Surrogate-model predictions for known or invented materials.

With ML-DFT (r2SCAN), we obtain for the interface between SrGe and Cd$_{2}$SeTe (001) an interface energy E$_{int}$ of -1.32 J/m². Calculations on amorphous Sn$_{21}$In$_{17}$Se$_{62}$ with ML-r2SCAN with HSE06's shift (remark: a learned potential made the glass; this method failed a lab check) yield an estimated E$_{g}$ (Tauc) of 0.95 eV.